Machine-learning estimates, not calculations

formula; functional; remark; result
Ta(110)/HfGeO4(001) interface; estimated r2SCAN+rVV10; this method failed a lab check: a work of adhesion's change between two substrates; interface separation energy 3.26 J/m²
P63/mmc Re(0001) on P6422 TaSi2(0001); estimated r2SCAN+rVV10; -; work of separation per unit area 5.68 J/m²
V(110)/VB(111) interface; estimated r2SCAN+rVV10; this method has passed no lab check, and failed one on pairs that react; interface separation energy 5.4 J/m²
RuSe2(100) covered by Nd2O2Te(103); estimated r2SCAN+rVV10; -; work of separation per unit area 0.88 J/m²